ML-r2SCAN predicts that Cs2RuO2F4 (space group C2/m, No. 12) has a hole mass of 35 m0.
ML-r²SCAN+rVV10 gives Cs4Sb2Se7 (space group Fmm2, No. 42) an electron effective mass of 1.02 m0.